Output of a DFT surrogate for known or invented materials (not simulated directly).

With ML-r2SCAN, we obtain for monoclinic Sc4Pd3In2 (space group C2/m, no. 12) a bare conduction-electron plasma energy E_p of 3.04 eV. Calculations on orthorhombic Ru6ZnGe5 (space group Immm, no. 71) with ML-r2SCAN yield a bare conduction-electron plasma energy E_p of 5.98 eV. With ML-r2SCAN, we obtain for monoclinic Tm3SnGa3 (space group C2/m, no. 12) a bare conduction-electron plasma energy E_p of 2.51 eV. With ML-r²SCAN+rVV10, we obtain for cubic CuZnRu4 (space group Fm-3m, no. 225) a bare conduction-electron plasma energy E_p of 5.77 eV. With ML-r2SCAN, we obtain for rhombohedral La2MgGa3 (space group R-3m, no. 166) a bare conduction-electron plasma energy E_p of 3.56 eV. Calculations on LaPd5Sb4 (space group R32) with ML-r²SCAN+rVV10 yield a bare conduction-electron plasma energy E_p of 3.51 eV. With ML-r2SCAN, we obtain for tetragonal Rh5AgPt4 (space group P4/mmm, no. 123) a bare conduction-electron plasma energy E_p of 6.30 eV. With ML-r2SCAN, we obtain for cubic Pd6Ag2P (space group Fm-3m, no. 225) a bare conduction-electron plasma energy E_p of 4.13 eV. Calculations on rhombohedral Ba2LaSn5P2Ru2 (space group R3m, no. 160) with ML-r²SCAN+rVV10 yield a bare conduction-electron plasma energy E_p of 2.79 eV. Calculations on Y6Mg11Sc4Ag3 (space group P1) with ML-r2SCAN yield a bare conduction-electron plasma energy E_p of 2.26 eV. Calculations on monoclinic Sr3GaZn (space group P21/m, no. 11) with ML-r2SCAN yield a bare conduction-electron plasma energy E_p of 2.24 eV. Calculations on orthorhombic Ce6GeTe2Se3 (space group Cmcm, no. 63) with ML-r2SCAN yield a bare conduction-electron plasma energy E_p of 1.84 eV. Calculations on monoclinic Mg2Fe2Li3 (space group C2/m, no. 12) with ML-r2SCAN yield a bare conduction-electron plasma energy E_p of 3.02 eV. With ML-r²SCAN+rVV10, we obtain for La4S3 (space group Fmmm) a bare conduction-electron plasma energy E_p of 2.48 eV. With ML-r2SCAN, we obtain for cubic Ru3IrSi4 (space group Im-3m, no. 229) a bare conduction-electron plasma energy E_p of 5.61 eV. With ML-r2SCAN, we obtain for tetragonal Sc2PtAg (space group P4/mmm, no. 123) a bare conduction-electron plasma energy E_p of 5.84 eV. With ML-r2SCAN, we obtain for tetragonal NbPdAuAl (space group P4mm, no. 99) a bare conduction-electron plasma energy E_p of 5.83 eV. Calculations on cubic Zn2NiRu (space group Fm-3m, no. 225) with ML-r2SCAN yield a bare conduction-electron plasma energy E_p of 5.59 eV. Calculations on TaCr2 (space group Fd-3m) with ML-r2SCAN yield a bare conduction-electron plasma energy E_p of 4.28 eV. With ML-r2SCAN, we obtain for La4Hf3Zn5Ga2Ni6 (space group R-3m) a bare conduction-electron plasma energy E_p of 2.71 eV. With ML-r2SCAN, we obtain for Y2AlGa (space group Fm-3m) a bare conduction-electron plasma energy E_p of 3.87 eV. Calculations on tetragonal Y2Pt4Si3Al (space group P-4m2, no. 115) with ML-r2SCAN yield a bare conduction-electron plasma energy E_p of 4.83 eV. With ML-r2SCAN, we obtain for hexagonal SrRh2Mg3 (space group P6/mmm, no. 191) a bare conduction-electron plasma energy E_p of 3.80 eV. Calculations on tetragonal ordered SiMo2.5W2.5 (space group P-421m, no. 113) with ML-r2SCAN yield a bare conduction-electron plasma energy E_p of 4.61 eV. With ML-r2SCAN, we obtain for monoclinic ordered Ba2Sr1.5Ca1.5Al5In (space group Cm, no. 8) a bare conduction-electron plasma energy E_p of 1.69 eV. Calculations on tetragonal Pd5GaIn (space group P4/mmm, no. 123) with ML-r2SCAN yield a bare conduction-electron plasma energy E_p of 5.52 eV. Calculations on Pd3S4 (space group C2/m) with ML-r2SCAN yield a bare conduction-electron plasma energy E_p of 2.73 eV. Calculations on triclinic Zr4Ga2Si6AgAu3 (space group P-1, no. 2) with ML-r²SCAN+rVV10 yield a bare conduction-electron plasma energy E_p of 3.05 eV. Calculations on tetragonal Hf12Ti4V9In9Cu3 (space group P4/nmm, no. 129) with ML-r2SCAN yield a bare conduction-electron plasma energy E_p of 2.32 eV. Calculations on orthorhombic Nb3PtC (space group Cmcm, no. 63) with ML-r2SCAN yield a bare conduction-electron plasma energy E_p of 3.30 eV. Calculations on Ti2Nb6Mo3RuW (space group Pm) with ML-r2SCAN yield a bare conduction-electron plasma energy E_p of 5.21 eV. With ML-r2SCAN, we obtain for tetragonal Sc3AuZn4 (space group I4/mmm, no. 139) a bare conduction-electron plasma energy E_p of 3.62 eV.